Surrogate-model predictions

orthorhombic SnS (100) covered by tetragonal YPO₄ (100) was studied in estimated r2SCAN+rVV10, where its work of separation equals 0.38 J/m².

Within estimated r2SCAN+rVV10, Pnma GeS(001) on Fm-3m NaH(100) is found to have a work of separation of 0.26 J/m².

Within estimated r2SCAN+rVV10, tetragonal AgAlS₂ (101) covered by tetragonal ZnIn₂Se₄ (100) is found to have a work of separation of 0.67 J/m².

orthorhombic LaCrO₃ (100) covered by cubic TiPtSn (110) was studied in estimated r2SCAN+rVV10, where its work of separation equals 2.34 J/m².

the WO₃ (001) (monoclinic tungsten trioxide structure)–V (110) interface was studied in estimated r2SCAN+rVV10 (remark: this method failed a lab check: a work of adhesion's change between two substrates), where its work of separation equals 3.12 J/m².

Ir(001) on WO3(−101) (monoclinic tungsten trioxide structure) was studied in estimated r2SCAN+rVV10 (remark: this method failed a lab check: a work of adhesion's change between two substrates), where its work of separation equals 0.82 J/m².

Within estimated r2SCAN+rVV10, Cmcm Zr3AlN(021) on Fm-3m TiC(100) is found to have a work of separation of 3.45 J/m².

hexagonal Mg (101̄0) covered by monoclinic NbAs₂ (001) was studied in estimated r2SCAN+rVV10, where its work of separation equals 2.28 J/m².

Fm-3m Cu(111) on Pm-3m NdB6(111) was studied in estimated r2SCAN+rVV10, where its work of separation equals 2.17 J/m².

hexagonal YSi₂ (101̄0) covered by tetragonal CuAl₂ (101) was studied in estimated r2SCAN+rVV10, where its work of separation equals 2.02 J/m².

Within estimated r2SCAN+rVV10, Pm-3m SrHg(110) on Pm-3m Sr3SnO(100) is found to have a work of separation of 1.15 J/m².

Within estimated r2SCAN+rVV10, hexagonal NbN (101̄0) covered by rhombohedral Bi (0001) is found to have a work of separation of 0.55 J/m².